Estimates, from a fitted model

Columns: ML-estimated static permittivity; ML-estimated bulk modulus [GPa]
Br2CuO14Sb4Sr4: 10.0 75
Co2NbO12RuTm4: 19.5 170
Ag3O3PSe: 9.8 56
SrH5C4SO7: 6.0 27.4
YLa2IO4: 16.2 66
CO4Zr: 12.2 177
CoMoS6Te: 13.4 31.3
Ca3MnO9Ta2: 26.4 151
Ba5EuNbO15Ti3: 57 136
HfBr4: 6.0 11.7
BrMg: 10.1 28.4
CeO4Ru: 26.2 179
ordered Cs0.5K0.5F: 7.3 28.5
CuDy2K2O4Te: 14.0 66
CoH4I2O8: 7.4 30.7
MoO5Sr2: 13.8 70
NaMgP [P4/nmm]: 12.5 41.9
Mg4N6O13: 5.6 41.8
Cd2Ga7O26Y9: 13.3 164
ZnSiSb0.08P1.92: 11.4 93
Mo3NiO9Sr2: 14.4 142
CaHfO8P2: 9.3 89
BiCaGaLa2O7: 32.7 112
CdO5Ru2: 15.6 178